Output of a DFT surrogate for possibly hypothetical materials (not simulated directly).

[ML-HSE06] CuSi2P3 (Cmc21), O on P's site (remark: further charges may be stable): (+/0) CTL above the VBM = 0.8 eV
[ML-r2SCAN+rVV10 with HSE06 band edges] cubic NaPrTe₂ (No. 227), substitutional Br impurity at the Te site (remark: further charges may be stable; 4f levels left out): (+/0) CTL above the VBM = 1.6 eV
[ML-r2SCAN with HSE06 band edges] monoclinic Ca₄Al₂Si₂O₁₁ (No. 5), substitutional Cl impurity at the O site (remark: further charges may be stable): (+/0) CTL above the VBM = 5.8 eV
[ML-r2SCAN+rVV10 with HSE06 band edges] orthorhombic Cd₄Se₃O (No. 31), O-on-Cd antisite (remark: further charges may be stable): (+/0) CTL above the VBM = 0.5 eV